Surrogate-model predictions

Hf0.5Zr0.5O2 in hafnia's polar orthorhombic form, with Hf and Zr in alternate (001) planes, Sb-on-Zr substitution and Ga substituting for Hf on neighbouring sites
functional: surrogate HSE06
remark: shallow levels aren't counted
+2/+1 thermodynamic level (from VBM): 0.45 eV

cubic Y2O3, Se on O's site next to interstitial Ni
functional: ML-estimated HSE06
remark: shallow levels aren't counted
thermodynamic 0/-1 level above the valence band: 5.3 eV

zinc-blende GaP in F-43m, B at a Ga site next to a Ga vacancy
functional: estimated HSE06
remark: shallow levels aren't counted
-1/-2 thermodynamic level (from VBM): 0.82 eV

rutile SnO2, Mg on Sn's site next to Na on Sn's site
functional: ML-estimated HSE06
remark: shallow levels aren't counted
energy of the +1/0 transition above the valence band top: 0.48 eV

zinc-blende GaSb, Te at a site normally held by Sb in the first coordination shell of one As atom in place of a host Ga atom
functional: estimated HSE06
remark: shallow levels aren't counted
position of the +1/-1 level above the VBM: 0.75 eV

α-quartz SiO2, nearest-neighbour pair of the Cu interstitial and N on the O sublattice
functional: ML-predicted HSE06
remark: shallow levels aren't counted
transition level above valence band (+2/+1): 0.73 eV

silicon, F at an interstitial site paired with Sc occupying one Si site at nearest-neighbour distance
functional: surrogate HSE06
remark: shallow levels aren't counted
transition level above valence band (+2/+1): 0.05 eV

wurtzite GaN, complex of selenium replacing a nitrogen atom and a vacancy on the nitrogen site
functional: surrogate HSE06
remark: shallow levels aren't counted
transition level above valence band (+1/0): 2.55 eV

h-BN in P63/mmc, nearest-neighbour configuration of the Ta-on-B substitution and Ta on the B sublattice
functional: surrogate HSE06
remark: shallow levels aren't counted
+2/+1 thermodynamic level (from VBM): 2.31 eV

c-In2O3, nearest-neighbor pair of a germanium atom occupying an indium site and silver replacing an indium atom
functional: ML-HSE06
remark: shallow levels aren't counted
transition level above valence band (+1/0): 0.86 eV

zircon-type HfSiO4, substitutional Ga on the Hf site as a nearest neighbour of a single Cd atom replacing Si
functional: estimated HSE06
remark: shallow levels aren't counted
thermodynamic charge transition level (-2/-3) from the valence band: 2.48 eV

bulk 2H-MoS2, first-neighbour pair formed by Al occupying one Mo site and a vacant S site
functional: ML-predicted HSE06
remark: shallow levels aren't counted
ε(0/-1) above the valence band maximum: 0.08 eV

β-Si3N4, substitutional Al on the Si site immediately neighbouring a single Sr atom replacing Si
functional: surrogate HSE06
remark: shallow levels aren't counted
ε(-1/-2) − E_V: 2.17 eV

α-Al2O3, Li on Al's site next to interstitial Cr
functional: surrogate HSE06
remark: shallow levels aren't counted
transition level above valence band (+2/+1): 0.68 eV

In0.5Ga0.5As, with In and Ga in alternate (001) planes (the real alloy is mostly random), one Fe atom in an interstitial position paired with a single Na interstitial at nearest-neighbour distance
functional: ML-estimated HSE06
remark: shallow levels aren't counted
+2/+1 ionization level above the VBM: 0.3 eV

zinc-blende GaAs in F-43m, complex of F in place of one As atom and I at an As site
functional: ML-estimated HSE06
remark: shallow levels aren't counted
+4/+2 charge-state transition energy above the VBM: 0.03 eV